Within ML-r²SCAN, the Mg-Ag-Ga compound Mg<sub>2</sub>Ag<sub>5</sub>Ga<sub>3</sub> in C2/c is found to have a bulk modulus of 80 GPa.

the calcium aluminum silicide Ca<sub>2</sub>Al<sub>3</sub>Si<sub>5</sub> in Pm was studied in ML-GGA-PBEsol, where its predicted band gap equals 0.00 eV.

amorphous Ta69Ti21Ge10 oxide was studied in ML-r²SCAN (remark: a learned potential made the glass), where its static dielectric constant equals 18.7.

Within ML-r²SCAN, the (110) surface plane of Ti<sub>4</sub>CO in I4<sub>1</sub>md is found to have a work function of 3.49 eV.

Ag on Ca's site in CaIn2O4 in Fd-3m was studied in ML-DD-RSH-CAM (remark: further charges may be stable), where its transition level above valence band (+1/0) equals 1.60 eV.

amorphous Hf39Ta34Ba27 oxide was studied in ML-r²SCAN+rVV10 (remark: a learned potential made the glass), where its Young's modulus equals 82 GPa.

Within ML-HSE, the hafnium copper indium nitride Hf<sub>4</sub>CuInN<sub>2</sub> in P-6m2 is found to have a predicted band gap of 0.00 eV.

Within ML-r²SCAN, SrKSbS<sub>3</sub> in R3 is found to have a mean electron mass of 1.14 electron masses.

YZr7Fe3As4 in P63/mcm was studied in ML-r²SCAN, where its energy of formation equals -0.79 eV per atom.

the cesium actinium nickel selenide CsAcNiSe<sub>3</sub> in Cmcm was studied in ML-r²SCAN+rVV10 and HSE06, where its electronic permittivity equals 5.34.

Within ML-r²SCAN, the (010) surface of Li5N in Immm is found to have a work function of 2.80 eV.

The Mg_Cu + Cu_Mg antisite pair in magnesium copper boride Mg<sub>3</sub>Cu<sub>20</sub>B<sub>6</sub> in Fm-3m (charge: 0) was studied in ML-r²SCAN, where its energy to exchange two nearby atoms equals 0.48 eV.